Predictions of a model fitted to DFT for real and hypothetical materials (not simulated directly):

Q: What does ML-r2SCAN give for SmMgAs2Rh2 (space group P-3)?
A: The shear modulus is 43.9 GPa.

Task: estimate the ML-r²SCAN+rVV10 result for Tb3GeI3 (space group I4132).
Answer: shear modulus 24.7 GPa

Q: What does ML-r2SCAN give for Y3Co4 (space group I4/mmm, no. 139)?
A: The shear modulus is 35.8 GPa.

Q: What does ML-r2SCAN give for TiMnNb10GeRuW8 (space group I-4m2, no. 119)?
A: The shear modulus is 90 GPa.

Q: What does ML-r²SCAN+rVV10 give for C10H10B2N4 (space group P21/m)?
A: The shear modulus is 5.6 GPa.

Q: What does ML-r2SCAN give for La3Lu5Zn2Ge7C (space group C2/m, no. 12)?
A: The shear modulus is 57 GPa.

Q: What does ML-r2SCAN give for Sr2RuSbO6 (space group P21/c, no. 14)?
A: The shear modulus is 69 GPa.

Q: What does ML-r²SCAN+D4 give for As2S5 (space group P321)?
A: The shear modulus is 5.2 GPa.